Surrogate-model predictions

{"formula": "diamond cubic silicon", "case": "substitutional aluminum impurity paired with a vanadium interstitial defect", "xc": "ML-predicted DFT-HSE06", "association energy (energy cost of separating the pair) for Al_Si (q = -1) + vanadium_i (q = +2) → (Al_Si-vanadium_i) (q = +1) [eV]": 1.17}
{"formula": "hexagonal La2O3", "case": "nearest-neighbour configuration of an empty O lattice site and the Mn-on-La substitution", "xc": "ML-predicted HSE06", "fixed-charge binding energy for Mn_La(-2) + v_O(+1) → Mn_La–v_O(-1) [eV]": 0.86}
{"formula": "monoclinic HfO2", "sg": "P21/c", "case": "Nb on Hf's site next to Nb on Hf's site", "xc": "estimated HSE06", "complex binding energy with E_F at mid-gap [eV]": -0.13}
{"formula": "β-Ga2O3", "case": "Mo atom occupying a Ga site paired with a missing Ga atom", "xc": "surrogate HSE06", "binding energy (positive if they attract) (Fermi level at the host's own trapped hole's level) [eV]": -1}
{"formula": "SiGe, ordered as zinc blende (the real alloy is random)", "case": "1NN complex of an extra Ni atom between lattice sites with P substituting for Ge", "xc": "ML-predicted HSE06", "defect-pair binding energy for P_Ge(+1) + Ni_i(0) + e⁻ → P_Ge–Ni_i(0) [eV]": 0.13}
{"formula": "CuAu-type InGaAs2", "case": "Be interstitial beside Sn in place of one In atom, an ordered alloy", "xc": "ML-HSE06", "charge-conserving binding energy for Sn_In(+1) + Be_i(+2) + 2 e⁻ → Sn_In–Be_i(+1) [eV]": -0.17}
{"formula": "θ-Al2O3", "sg": "C2/m", "case": "one Se atom in place of a host O atom and an interstitial Mn atom side by side", "xc": "estimated HSE06", "binding energy (positive if they attract) (Se_O(0) + Mn_i(+2) → Se_O–Mn_i(+2)) [eV]": 0.29}
{"formula": "ceria (CeO2)", "case": "1NN complex of the C-on-Ce substitution with a single Cu atom replacing Ce", "xc": "ML-HSE06", "reaction energy gain for C_Ce(+3) + Cu_Ce(+2) → C_Ce–Cu_Ce(+5) [eV]": 0.65}
{"formula": "bixbyite In2O3", "sg": "Ia-3", "case": "C on O's site next to interstitial N", "xc": "ML-HSE06", "energy released by the reaction C_O(+2) + N_i(-1) → C_O–N_i(+1) [eV]": 2.83}
{"formula": "bixbyite Sc2O3", "case": "first-neighbour pair formed by B substituting for Sc and C at a site normally held by Sc", "xc": "ML-estimated HSE06", "binding energy of the neutral pair [eV]": 1.3}
{"formula": "hexagonal GaN", "case": "first-neighbour pair formed by a single S atom replacing N and one Cu atom in an interstitial position", "xc": "estimated HSE06", "complex binding energy with E_F at the conduction band's bottom [eV]": 0.81}
{"formula": "α-Ge", "case": "Cl on Ge's site next to Ru on Ge's site", "xc": "surrogate HSE06", "complex binding energy with E_F at mid-gap [eV]": 1.46}
{"formula": "zinc-blende GaP", "case": "F on the P site next to a K atom occupying a Ga site", "xc": "estimated HSE06", "binding energy associated with F_P(+2) + K_Ga(0) → F_P–K_Ga(+2) [eV]": 1.97}
{"formula": "bulk hexagonal BN", "case": "one Ga atom in place of a host N atom and Sn on the B sublattice on neighbouring sites", "xc": "ML-estimated HSE06", "binding energy with the Fermi level at the conduction band's bottom [eV]": 0.64}
{"formula": "rock-salt MgO", "case": "substitutional Ca on the Mg sublattice next to an extra, interstitial Mn atom", "xc": "estimated HSE06", "reaction energy gain for Ca_Mg(0) + Mn_i(+3) → Ca_Mg–Mn_i(+3) [eV]": 0.1}
{"formula": "4H-SiC", "case": "complex formed by a C interstitial and a vanadium interstitial defect", "xc": "estimated HSE06", "binding energy (positive if they attract) (C_i(+1) + vanadium_i(+1) → C_i–vanadium_i(+2)) [eV]": 2.28}
{"formula": "monoclinic ZrO2", "case": "Sc_Zr-O_i pair", "xc": "ML-HSE06", "binding energy (positive if they attract) (Sc_Zr(-1) + O_i(+2) → Sc_Zr–O_i(+1)) [eV]": 0.83}
{"formula": "β-Si3N4", "case": "one Hf atom in place of a host Si atom next to Sr substituting for Si", "xc": "ML-HSE06", "binding energy with the Fermi level at the valence band's top [eV]": 0.5}
{"formula": "zinc-blende GaAs", "case": "fluorine in place of one arsenic atom beside a beryllium atom occupying a gallium site", "xc": "ML-HSE06", "stabilization energy of the pair in Be_Ga(-1) + F_As(+2) → Be_Ga–F_As(+1) [eV]": 1}
{"formula": "rutile TiO2", "case": "F at an interstitial site directly beside Te on the O sublattice", "xc": "surrogate HSE06", "binding energy for E_F pinned at mid-gap [eV]": 0.31}
{"formula": "wurtzite AlN", "sg": "P63mc", "case": "nearest-neighbor pair of a Mn atom at an interstitial site and an As atom occupying a N site", "xc": "ML-HSE06", "energy gain upon As_N(0) + Mn_i(+2) → As_N–Mn_i(+2) [eV]": 0.63}
{"formula": "wurtzite BeO", "sg": "P63mc", "case": "nearest-neighbour pair of Ga occupying one Be site and the Cr interstitial", "xc": "ML-estimated HSE06", "binding energy (positive if they attract) (Ga_Be(+1) + Cr_i(+3) → Ga_Be–Cr_i(+4)) [eV]": -2.03}
{"formula": "cubic CdTe", "case": "K_Cd-Cu_i pair", "xc": "surrogate HSE06", "fixed-charge binding energy (q = 0) [eV]": 0.42}